Estimates from a network trained on simulations for possibly hypothetical materials

ML-r2SCAN+U run on ScV4O8 (space group #8) finished: logarithmic volume derivative of the magnetic moment = 0.24
ML-r²SCAN run on Ni3N4Pt2 (space group #5) finished: logarithmic volume derivative of the magnetic moment = 2.63
ML-r²SCAN run on BiCoSe2 (space group #166) finished: logarithmic volume derivative of the magnetic moment = 2.27
ML-r²SCAN run on CrGa (space group #67) finished: logarithmic volume derivative of the magnetic moment = 1.10
ML-r²SCAN run on Ta7Fe3Na8 (space group #191) finished: logarithmic volume derivative of the magnetic moment = 1.06
ML-r²SCAN run on Hf9Mn8Fe3Co2 (space group #123) finished: logarithmic volume derivative of the magnetic moment = 1.67
ML-r²SCAN run on Ca9In3Co28Ag9 (space group C2) finished: logarithmic volume derivative of the magnetic moment = 0.48
ML-r²SCAN run on MnCrGa (space group I4mm) finished: logarithmic volume derivative of the magnetic moment = 0.86